Ti₄CP₃ (P2/c), neutral titanium monovacancy, Ti-rich
functional: ML-r2SCAN
change in total magnetic moment: 0.0 Bohr magnetons

Eu5V3Mo3S3O7 (P-6m2)
functional: ML-r2SCAN
plasmonic quality factor −ε1/ε2 at 633 nm: 0.0

Fe₂Cu₄GaCa (P6̄m2)
functional: ML-r2SCAN
imaginary part of the interband dielectric function at 0.5 eV: 66

CuMo₃ (Pm3̄n)
functional: ML-r2SCAN
F_vib(100 K): 31 meV atom⁻¹